These calculated values have been blurred a little, so none is exact.

Note on hexagonal CdSe(0001)A covered by hexagonal WSe$_2$(0001): conduction band lineup (WSe$_2$ measured from CdSe) with approximate r2SCAN+rVV10 with HSE06 band edges is 0.34 eV.
Evaluating the valence band lineup (InGaAs$_2$ measured from BiS$_2$) for monoclinic BiS$_2$(10-1) covered by tetragonal InGaAs$_2$(001) [zincblende (100)] with approximate r2SCAN+rVV10 with HSE06 band edges gives about 0.60 eV.
The valence band lineup (AgTaF$_6$ measured from Rb$_2$PtCl$_6$) obtained with approximate r2SCAN+rVV10 with HSE06 band edges for P42/mcm AgTaF6(001) on Fm-3m Rb2PtCl6(100) is about 0.0 eV.
If you need the bulk-to-interface segregation energy ΔE$_{seg}$ (In$_{0.25}$Ga$_{0.75}$N bulk reference) for Sc in place of Ga or In at the interface of In0.25Ga0.75N on GaN(0001) (0.95×10¹⁴ per cm²) (remark: a nearly equal site gives another shift), approximate r²SCAN gives 0.01 eV.
The entry for a defect pair of a Ta substitutional on Hf and an Al substitutional on Hf (TaHf–AlHf) in o-HfO$_2$ (Pca2$_1$) records the approximate HSE06 (0/-) thermodynamic transition level below the conduction band edge as about 1.4 eV.
Approximate HSE06 predicts the binding energy for (In$_{\mathrm{Hf}}$–Si$_{\mathrm{Hf}}$)[2+] formed from In$_{\mathrm{Hf}}$[+] + Si$_{\mathrm{Hf}}$[+] (positive = bound) for In on Hf's site next to Si on Hf's site in monoclinic HfO2 (P21/c) (remark: the host may rearrange around In_Hf–Si_Hf(+2); the host may rearrange around In_Hf(+1)) to be about 0.8 eV.
If you need the metastable (+/0) thermodynamic transition level above the valence band edge for a defect pair of a Mg substitutional on Ga and a Be substitutional on Ga (MgGa–BeGa) in wurtzite GaN (P6$_3$mc) (remark: the host may rearrange around Be_Ga–Mg_Ga(+1)), approximate r²SCAN gives about -0.77 eV.
Note on a defect pair of a Mg substitutional on Si and a Mg substitutional on Si (MgSi–MgSi) in beta-Si$_3$N$_4$ (remark: the host may rearrange around Mg_Si–Mg_Si(-1)): (-/2-) thermodynamic transition level above the valence band edge with approximate PBE0 is about 1.5 eV.
Turning to a defect pair of a missing O atom and a missing O atom (VO–VO) in rutile GeO$_2$, the approximate r²SCAN (2+/+) thermodynamic transition level above the valence band edge amounts to 1.64 eV.
Note on a defect pair of a missing O atom and an Y substitutional on Al (VO–YAl) in α-Al$_2$O$_3$ (R-3c) (remark: a lower state of Y_Al–v_O(+3) may be missing): (3+/2+) thermodynamic transition level above the valence band edge with approximate HSE06 is about 0.18 eV.
Within approximate r2SCAN+rVV10 with HSE06 band edges, the conduction band lineup (Bi$_2$Te$_2$Se measured from GaTe) for a bilayer with Bi$_2$Te$_2$Se on top of GaTe comes to about -1.2 eV.
Here the segregation energy relative to bulk silicon for substitutional Zn on Ge or Si sites at the Si/Si$_{0.75}$Ge$_{0.25}$(001) heterointerface (1.66·10¹⁴ at./cm²) (remark: the alloy is an ordered stand-in) is given by approximate r²SCAN as -0.25 eV.
Turning to tetragonal InGaAs$_2$(100) [zincblende (110)] covered by rhombohedral RbSmSe$_2$(10-14) (remark: 4f levels left out), the approximate r2SCAN+rVV10 with HSE06 band edges valence band lineup (RbSmSe$_2$ measured from InGaAs$_2$) amounts to -0.51 eV.
The approximate dielectric-dependent hybrid + SOC data give the conduction band lineup (β-Al$_{1.25}$Ga$_{0.75}$O$_3$ measured from β-Al$_{0.25}$Ga$_{1.75}$O$_3$) for β-Al0.25Ga1.75O3/β-Al1.25Ga0.75O3 on β-Al1.5Ga0.5O3(010) as 1.26 eV.
If you need the mean segregation energy ΔE$_{seg}$ per point defect for the O-decorated Ru (20-23) grain boundary (interstitial sites 1 and 3 + loose substitutional site), approximate LDA (VASP, on a learned potential's structure) gives about -1.93 eV.
Method: approximate HSE06; property: bulk-to-interface segregation energy ΔE$_{seg}$ (InP bulk reference); structure: Mg substituting for Ga or In at the In$_{0.5}$Ga$_{0.5}$As/InP(001) interface (1.43·10¹⁴ at./cm²); value: about -0.2 eV.
Evaluating the mean segregation energy ΔE$_{seg}$ per point defect for a Σ5(310) grain boundary in copper with oxygen occupying interstice 1 and sulfur replacing the host atom at the spacious site with approximate r²SCAN gives -1.3 eV.
System: SiC(110) (F-43m) covered by orthorhombic LaGaO$_3$(001); functional: approximate r2SCAN+rVV10 with HSE06 band edges; valence band lineup (LaGaO$_3$ measured from SiC): about -1.98 eV.
